Wherever a method is named below, the value is a machine-learned estimate of what it would give, not a calculation or measurement. Some random noise has been added.

Result for Pb(111) on rock salt-type NaCl(110) with 0.70 ML of C trapped beneath the film (remark: not checked against measurements), surrogate r2SCAN level, relaxed work of separation (cost per unit area of detaching the film, with the impurity on the more favourable face): 0.01 J/m2.
What does surrogate r2SCAN give for the relaxed work of separation (impurity left on the energetically preferred surface) of a layer of Ir(111) on a substrate of rutile-type RuO2(101) with Si at 2/3 monolayer coverage sandwiched between them (remark: not checked against measurements)? about 3.0 J/m².
The surrogate r2SCAN+rVV10 prediction for the relaxed work of separation (impurity left on the energetically preferred surface) of NiAl(110) on Si-ended CoSi(111) (FeSi structure) with S impurities at 3.8e14 cm⁻² trapped beneath the film (remark: this method has passed no lab check, and failed one on pairs that react) is 1.48 J/m².
What does surrogate r2SCAN+rVV10 give for the work of separation after relaxation of Al(111) deposited over 13.8 O atoms per square nanometre on ε-TaN-type TaN(11-20) (remark: this method has passed no lab check, and failed one on pairs that react)? 1.6 J/m².
Surrogate r2SCAN relaxed interfacial work of separation for the interface between Mo(110) and rock salt-type ZrN(110) containing P at 0.33 monolayer coverage (remark: not checked against measurements): 2.29 J/m².
Checked the surrogate r2SCAN impurity-modified work of separation for NiAl(110) bonded to rock salt-type TaN(110) with 3.7e14 B atoms per square centimetre in between (remark: not checked against measurements) and got 3.01 J/m².
Next is the Sn(100)/FeB-type TiSi(210) stack with S at an areal density of 12.4 nm^-2 between the layers (remark: not checked against measurements), where surrogate r2SCAN puts the work of separation (relaxed, with the impurity staying on whichever surface gives the lower energy) at 0.65 J/m2.
